formula; symmetry; system; theory; remark; result
WSi2(110)/monolayer MoSSe (Se side down); -; -; ML-r2SCAN+rVV10 with HSE06 band edges; this method failed a lab check; electron barrier 0.70 eV
tetragonal silver indium sulfide; I-42d, tetragonal; indium antisite on the sulfur site; ML-HSE06 hybrid DFT; further charges may be stable; transition level above valence band (+1/0) 1.25 eV
RuTe2(100) (Pa-3)/PdS(101) (P42/mmc) interface; -; -; ML-r2SCAN+rVV10; this method failed a lab check; work of separation 1.24 J/m²
junction between AlGaSb (6.25% Al) and Al0.4375Ga0.5625As0.5Sb0.5, (110) orientation, at the in-plane lattice constant of InAs; -; -; ML-HSE06 + SOC; this method failed a lab check; hole barrier from the first layer into the second 0.37 eV
tetragonal Mn2Cd3Se5; I-4m2, tetragonal; manganese antisite on the cadmium site, in the growth that favours it most; ML-r2SCAN+rVV10 with HSE06 band edges; further charges may be stable; formation energy with Fermi level in mid gap -0.05 eV
HgCdTe2; Pmn21; -; ML-r2SCAN+rVV10; -; bulk modulus 42.0 GPa
hexagonal NaSiN2; P63/mmc, hexagonal; (0001) surface; ML-r2SCAN meta-GGA; -; surface energy 0.84 J/m²
Ga0.47Se0.53 glass; -; -; ML-r2SCAN+D3; a learned potential made the glass; estimated gap without tail states 2.04 eV
junction between K0.5Na0.5TaO3 and AgSbO3, (001) orientation, at the in-plane lattice constant of PbTiO3; -; -; an ML model of a dielectric-dependent hybrid + SOC; this method failed a lab check; electron barrier from the first layer into the second -2.25 eV
Rh2SbTe3; Pc; -; ML-r2SCAN meta-GGA; -; estimated band gap 0.00 eV
Si0.54Ta0.42La0.04O2.19 glass; -; -; ML-r2SCAN meta-GGA; a learned potential made the glass; formation energy -2.97 eV/atom
Al0.41Si0.23Ti0.19B0.17O1.71 glass; -; -; ML-r2SCAN+rVV10; a learned potential made the glass; Young's modulus 91 GPa
monoclinic InY3N4; Cm, monoclinic; magnesium on the yttrium site; an ML model of the study of a defect (r2SCAN, against HSE06's band edges); further charges may be stable; defect's formation energy in mid-gap, under the growth that favours it 1.21 eV
GdTiFeH6; C2/c; -; ML-r2SCAN meta-GGA; -; mean electron mass 2.23 electron masses
rhombohedral AgAl5S8; R-3m, rhombohedral; -; ML-r2SCAN+rVV10; -; energy of formation -1.13 eV per atom
Zn(0001) on VB(111) (CrB structure); -; -; ML-r2SCAN+rVV10; this method failed a lab check; work of separation 2.49 J/m²
hexagonal Ta2Ni3P; P63/mmc, hexagonal; (11-20) surface; ML-r2SCAN meta-GGA; -; work function 4.51 eV
monoclinic KZrTiAlO6; Cm, monoclinic; -; ML-HSE06 hybrid DFT; -; static permittivity 15.4
amorphous Hf51Fe49 oxynitride with 32% N; -; -; ML-r2SCAN with HSE06's shift; "a learned potential made the glass; this method failed a lab check"; estimated Tauc gap 3.26 eV
monoclinic aluminum arsenate; P2/c, monoclinic; selenium on the aluminum site, in the growth that favours it most; ML-r2SCAN with HSE06 band edges; further charges may be stable; formation energy with Fermi level in mid gap 1.53 eV
amorphous Zn48Sb34Ge13Ga5 oxide; -; -; ML-r2SCAN meta-GGA; a learned potential made the glass; static dielectric constant 13.4
hexagonal Y2TaTe5; P63/mmc, hexagonal; (0001) surface; ML-BEEF-vdW, on RPBE's structures; -; adsorption energy of H by BEEF-vdW 0.18 eV
tetragonal YNi2Fe2; I4/mmm, tetragonal; (103) surface; ML-RPBE; -; adsorption energy of N by RPBE -0.97 eV
monoclinic AgLaTe2; P21/c, monoclinic; -; ML-r2SCAN meta-GGA; -; bulk modulus 44.8 GPa